At the ML-r2SCAN meta-GGA level, SrCuP2O7 (Imma, No. 74) (temp. 300 K) shows a percentage contribution of four-phonon processes to the scattering of heat-carrying phonons of 10.4.
According to ML-r2SCAN+rVV10, rubidium calcium tribromide (Pnma, No. 62) (temp. 300 K) has a percentage contribution of four-phonon processes to the scattering of heat-carrying phonons of 24.1.
According to ML-r2SCAN meta-GGA, Sr3Ta2O8 (P-43m, No. 215) (temp. 300 K) has a percentage contribution of four-phonon processes to the scattering of heat-carrying phonons of 8.6.
According to ML-r2SCAN+U, Sr3Mo2O7 (Cc, No. 9) (temp. 300 K) has a percentage contribution of four-phonon processes to the scattering of heat-carrying phonons of 9.3.